Surrogate-model predictions

{"compound": "3C-carborundum", "system": "Ta atom occupying a C lattice site adjacent to a Co atom occupying a C lattice site", "method": "ML-HSE06", "remark": "shallow levels aren't counted", "(+/0) CTL below the CBM [eV]": 0.85}
{"compound": "monoclinic HfO2", "space_group": "P21/c", "system": "In on Hf's site next to K on Hf's site", "method": "ML-estimated HSE06", "remark": "shallow levels aren't counted", "(-/2-) CTL below the CBM [eV]": 4.41}
{"compound": "gallium mononitride", "system": "Sr atom occupying a Ga lattice site adjacent to a Cu atom occupying a Ga lattice site", "method": "surrogate HSE06", "remark": "shallow levels aren't counted", "(-/2-) CTL below the CBM [eV]": 1.81}